| crystal | space group | theory | result |
|---|---|---|---|
| HgGaAlS4 | I-4 | ML-HSE06 hybrid DFT | high-frequency dielectric constant 5.37 |
| orthorhombic SBiSe | Pnma | ML-r2SCAN meta-GGA | high-frequency dielectric constant ε$_∞$ (r2SCAN) 13.1 |
| orthorhombic Ba$_3$FeF$_9$ | Pnma | ML-HSE06 hybrid DFT | high-frequency dielectric constant 2.37 |
| triclinic BaHf(PO$_4$)$_2$ | P$\bar{1}$ | ML-HSE06 hybrid DFT | high-frequency dielectric constant 2.86 |
| Bi12SiO20 | I23 | ML-r2SCAN meta-GGA | high-frequency dielectric constant 5.54 |
| orthorhombic BaCa$_2$Zr$_2$O$_7$ | Imm2 | ML-HSE06 hybrid DFT | high-frequency dielectric constant 3.87 |
| orthorhombic RbNdNb$_2$O$_7$ | Pmc2$_1$ | ML-r2SCAN meta-GGA | high-frequency dielectric constant ε$_∞$ (r2SCAN) 4.28 |
| triclinic ZnAl$_3$AsSe$_4$ | P1 | ML-r2SCAN meta-GGA | high-frequency dielectric constant 6.08 |